Approximate values from a learned model for known or invented materials (not first-principles results)

With ML-r2SCAN, we obtain for amorphous SiO₂/HfO₂ with a mixed-oxide dipole layer (75% Bi, 25% Mo) (remark: a learned potential made the glass; this method failed a lab check; the HfO2 is largely crystalline) a threshold-voltage change (ΔV_TH) of -0.59 V.
Calculations on Ba₂Zn₂As₂O in P321 with ML-r2SCAN+rVV10 (remark: without LO-TO splitting) yield an ω_max(Γ) of 435 cm^-1.
Calculations on Bi3InS6 in Pnnm with ML-r2SCAN yield an electron band mass of 0.4 mₑ.
Calculations on Fe6BAs2 in P4/m with ML-r2SCAN yield a plasma energy of 2.8 eV.
With ML-r2SCAN+rVV10, we obtain for amorphous hafnium aluminum oxynitride (Hf₀.₈₁Al₀.₁₉O₁.₂₇N₀.₄₂₃) (remark: a learned potential made the glass) a Young's modulus of 163 GPa.
With ML-r2SCAN with HSE06's shift, we obtain for amorphous Zr42Al41Sc17 oxide (remark: a learned potential made the glass; this method failed a lab check) a predicted Tauc optical gap of 5.4 eV.
With ML-r2SCANh, we obtain for Sr₃Nb₂O₈ in R-3m (remark: without LO-TO splitting) an ω_max(Γ) of 878 cm^-1.
Calculations on BaGeSe₂ in P1 (at 300 K) with ML-r2SCAN+rVV10 yield a lattice thermal conductivity κ_l in the absence of isotopic disorder of 0.8 W/m-K.
Calculations on Zr3Mn4Ag4B2 in Fm-3m with ML-r2SCAN yield an incompressibility of 110 GPa.
Calculations on a NbGa₃ contact to β-Ga₂O₃(010) with ML-r2SCAN with HSE06 band edges (remark: this method failed a lab check) yield an electron injection barrier of 0.6 eV.
Calculations on substitutional silicon on the selenium site in UO₂(SeO₄) in P-1 with ML-HSE06 (remark: further charges may be stable) yield a trap level E_t − E_v (1+/0) of 1.3 eV.
Calculations on orthorhombic Nb₂C(100)/hexagonal MoSe₂(0001), coincidence cell 2 with ML-r2SCAN+rVV10 with HSE06 band edges (remark: this method failed a lab check) yield an electron injection barrier of 0.5 eV.